According to ML-r2SCAN meta-GGA, Al<sub>12</sub>Ga<sub>14</sub>Pd<sub>2</sub>Pt (space group P3m1) has a predicted energy band gap of 0.00 eV.
At the ML-r2SCAN+rVV10 level, Ac<sub>2</sub>MgSiN<sub>4</sub> (space group C2/c) shows an enthalpy of formation of -1.42 eV per atom.